A fitted model's guesses for real and hypothetical materials (not first-principles results).

We ran ML-r2SCAN with HSE06 band edges on a Cl_{O} center in copper magnesium vanadium oxide CuMgVO4 [Cmcm] (remark: further charges may be stable) and found that its (+/0) charge transition level above the VBM is 1.20 eV. When a H_{i} center in ordered In0.5Al0.5N [I-42d] is calculated with ML-r2SCAN with HSE06 band edges (remark: further charges may be stable), the (+/0) charge transition level above the VBM is 2.55 eV. We ran ML-r2SCAN with HSE06 band edges on a vanadium dopant on a Zn site in zinc carbodiimide [I-4m2] (remark: further charges may be stable) and found that its (+/0) charge transition level above the VBM is 2.29 eV. When a Po_{As} center in calcium magnesium arsenide Ca2MgAs2 [Cmc21] is calculated with ML-r2SCAN+rVV10 with HSE06 band edges (remark: further charges may be stable), the (+/0) charge transition level above the VBM is 1.80 eV. We ran ML-r2SCAN+rVV10 with HSE06 band edges on a Zr_{Sb} center in beryllium antimonide [P-3m1] (remark: further charges may be stable) and found that its (+/0) charge transition level above the VBM is 0.14 eV. When a P_{In} center in ordered Al0.5In0.5P [Pmm2] is calculated with ML-DD-RSH-CAM (remark: further charges may be stable), the (+/0) charge transition level above the VBM is 1.32 eV. When an O_{i} center in thulium(III) phosphate [I41/amd] is calculated with ML-r2SCAN with HSE06 band edges (remark: further charges may be stable; 4f levels left out), the (+/0) charge transition level above the VBM is 1.04 eV. When a H_{i} center in zinc indate [Fd-3m] is calculated with ML-HSE06 hybrid DFT (remark: further charges may be stable), the (+/0) charge transition level above the VBM is 2.94 eV. When a Pu_{Ba} center in BaB2Se4 [Cc] is calculated with ML-r2SCAN+rVV10 with HSE06 band edges (remark: further charges may be stable), the (+/0) charge transition level above the VBM is 0.80 eV. When O vacancy in Y3Tl5SiO14 [Ia-3d] is calculated with ML-r2SCAN with HSE06 band edges (remark: further charges may be stable), the (+/0) charge transition level above the VBM is 1.96 eV. When Si on Se's site in Sc2SeS2 [Immm] is calculated with ML-HSE06 hybrid DFT (remark: further charges may be stable), the (+/0) charge transition level above the VBM is 1.04 eV. When a F_{Te} center in barium titanium telluride Ba3TiTe5 [I4/mcm] is calculated with ML-r2SCAN+rVV10 with HSE06 band edges (remark: further charges may be stable), the (+/0) charge transition level above the VBM is 1.01 eV. We ran ML-DD-RSH-CAM on Sb on Sn's site in MgSnAsP [I212121] (remark: further charges may be stable) and found that its (+/0) charge transition level above the VBM is 1.59 eV. We ran ML-HSE06 hybrid DFT on a v_{O} center in Be3Si2O7 [P21] (remark: further charges may be stable) and found that its (+/0) charge transition level above the VBM is 3.06 eV. We ran ML-r2SCAN+rVV10 with HSE06 band edges on a Li_{i} center in elemental phosphorus [Cmce] (remark: further charges may be stable) and found that its (+/0) charge transition level above the VBM is 0.33 eV. When a Pd_{Ge} center in SnGe4O9 [P321] is calculated with ML-r2SCAN with HSE06 band edges (remark: further charges may be stable), the (+/0) charge transition level above the VBM is 1.21 eV. When P vacancy in Mg2Sn2Sb3P [C2] is calculated with ML-DD-RSH-CAM (remark: further charges may be stable), the (+/0) charge transition level above the VBM is 0.39 eV. When a Cl_{O} center in potassium thallium oxide KTlO2 [R-3m] is calculated with ML-r2SCAN with HSE06 band edges (remark: further charges may be stable), the (+/0) charge transition level above the VBM is 2.07 eV. We ran ML-r2SCAN+rVV10 with HSE06 band edges on Al on Zn's site in Cu2ZnGeTe4 [I-42m] (remark: further charges may be stable) and found that its (+/0) charge transition level above the VBM is 0.45 eV. We ran ML-HSE06 hybrid DFT on S on Al's site in ZnAl2S4 [Fddd] (remark: further charges may be stable) and found that its (+/0) charge transition level above the VBM is 1.36 eV. When a Si_{Hf} center in hafnium(IV) oxide [P21/c] is calculated with ML-HSE06 hybrid DFT (remark: further charges may be stable), the (+/0) charge transition level above the VBM is 0.76 eV. When interstitial Li in CsNbS5 [P-3m1] is calculated with ML-DD-RSH-CAM (remark: further charges may be stable), the (+/0) charge transition level above the VBM is 1.84 eV. When a v_{Ga} center in BiGaTeO6 [P312] is calculated with ML-HSE06 hybrid DFT (remark: further charges may be stable), the (+/0) charge transition level above the VBM is 0.28 eV. We ran ML-r2SCAN with HSE06 band edges on N on O's site in SiO2 [C2/c] (remark: further charges may be stable) and found that its (+/0) charge transition level above the VBM is 1.32 eV.